Learned estimates of DFT results for known or invented materials (not first-principles results).

cubic RuSi(100) on trigonal BaMg2Sb2(0001), lattice match 2 by ML-r2SCAN+rVV10 with HSE06 band edges => valence band offset ΔEv (positive if lower in BaMg2Sb2) 0.26 eV
InGeF7 in P21 by ML-r²SCAN => effective mass of a hole (m*h) 11.8 m_0
Sb2Te3 monolayer on a Cu3Au(111) electrode by ML-r2SCAN+rVV10 => unrelaxed work of adhesion 1.01 J/m²
HgBe7Te8 in F-43m by ML-r2SCAN+rVV10 => incompressibility 59 GPa
interface between Pt3Sn(111) and HfO2(001) (baddeleyite structure) by ML-r2SCAN+rVV10 with HSE06 band edges => Schottky barrier height for electrons 2.17 eV
cubic SrF2(110)/hexagonal MgB2(0001), lattice match 3 by ML-r2SCAN+rVV10 (remark: this method failed a lab check) => W_sep 0.73 J/m²
interface of SrHfO3 with Sr0.5Pb0.5ZrO3, pseudomorphic on KNbO3(001) by an ML model of a dielectric-dependent hybrid + SOC (remark: this method failed a lab check) => valence band offset ΔEv (positive if lower in Sr0.5Pb0.5ZrO3) -1.35 eV
HfSe2 monolayer on a Mg(10-10) electrode by ML-r2SCAN+rVV10 => unrelaxed work of adhesion 0.64 J/m²